* C2/m CuAl(11-2) on P63/mmc CuScO2(10-10): ML-r²SCAN+rVV10 (remark: this method failed a lab check) work of separation 1.38 J/m²
* NpCrO4 (Pmc21): ML-r²SCAN+U formation energy -2.91 eV per atom
* rhombohedral Ca2Cd2P2S (R-3m, #166): ML-r²SCAN shear modulus 39.1 GPa
* triclinic F2NiSe6 (P-1, #2): ML-r²SCAN+rVV10 electron effective mass 1.11 electron masses
* orthorhombic gallium(II) oxide(210) surface (Pnma, #62), from the bulk band edges: ML-HSE ionization energy 6.57 eV
* hexagonal CaIn2P2(0001)/rhombohedral ScCl3(0001) heterostructure: ML-r²SCAN+rVV10 with HSE06 band edges valence offset (film less substrate) 4.15 eV
* monolayer SnO on HfN(100): ML-r²SCAN+rVV10 with HSE06 band edges (remark: this method failed a lab check) electron barrier 1.26 eV
* Nb7MoC8 (Fm-3m), (110) surface: ML-r²SCAN surface energy 2.62 J/m²
* rhombohedral BaCoF6(01-15) surface (R-3m, #166), from the bulk band edges: ML-r²SCAN+U ionization energy 9.08 eV
* monoclinic B4NaNiO9Ti (C2/c, #15): ML-r²SCAN+U and HSE06 electronic permittivity 2.96
* Zr5Ge3 deposited on diamond(111): ML-r²SCAN with HSE06 band edges (remark: this method failed a lab check) electron barrier 4.00 eV
* VSi2 deposited on AlGaN2(10-10): ML-r²SCAN interface energy 2.07 J/m²
* tetragonal Cu2ZnGeTe4(001)/cubic LaAlO3(110) stack: ML-r²SCAN+rVV10 (remark: this method failed a lab check) work of separation 0.74 J/m²
* monoclinic Al3Cs5Se7 (C2/m, #12): ML-r²SCAN+rVV10 bulk modulus 17.9 GPa
* monoclinic iron(III) vanadate (P2/c, #13), paired Fe-on-V and V-on-Fe antisites, charge: 0: ML-r²SCAN energy to exchange two nearby atoms 0.75 eV
* MgPd3O7 (P-421c): ML-r²SCAN+rVV10 hole mass 4.8 m_e
* TiCuAg2 (P4/nmm): ML-r²SCAN shear modulus 38.6 GPa
* triclinic Ag3AsHg2MgP12 (P1, #1): ML-r²SCAN+rVV10, without spin-orbit coupling, averaged at 300 K, over all directions mean hole mass 0.58 mₑ
* Ca5La6CuIrAu6 (Pmm2): ML-r²SCAN bulk modulus 51.5 GPa
* glassy 38.6In2O3–34.3SnO2–22.9CaO–4.3Ga2O3 (mol%): ML-r²SCAN+rVV10 (remark: a learned potential made the glass) formation energy -1.97 eV/atom
* In4Ni2TeSe6S (Ibam): ML-HSE estimated band gap 1.32 eV
* K0.5Ag0.5NbO3/NaTa0.5Nb0.5O3 heterojunction (substrate: SrTiO3(001)): an ML model of a dielectric-dependent hybrid + spin-orbit coupling (remark: this method failed a lab check) electron barrier from the first layer into the second 0.60 eV
* triclinic Ag2Hf12O25 (P1, #1): ML-HSE static dielectric constant 20.7
* amorphous Ga0.6Y0.4O1.5/Si insulator-semiconductor interface: ML-r²SCAN with hybrid band edges (remark: a learned potential made the glass; this method failed a lab check) electron barrier 0.45 eV